Estimates, from a fitted model

# ML-estimated electron affinity EA [eV]; ML-estimated band gap [eV]; ML-estimated static dielectric constant; ML-estimated ΔH_f [eV atom⁻¹]
Sr8Al2CdSb6P2 = 2.6, 1.02, 15.6, -1.02
Ga5Sb2As3 = 4.2, 0.80, 14.7, -0.32
K2LiSb [Fm-3m] = 1.8, 1.26, 11.2, -0.56
LiRb2AsS4 = 2.8, 2.86, 7.4, -1.02
As3AlIn6Br3N3 = 4.4, 1.36, 14.9, -0.47
Cs2AlPd4Cl13 = 4.7, 2.02, 4.99, -1.26
Hg0.98Zn0.02S = 4.8, 1.43, 19.8, -0.27
GaCs = 1.3, 1.03, 13.9, -0.22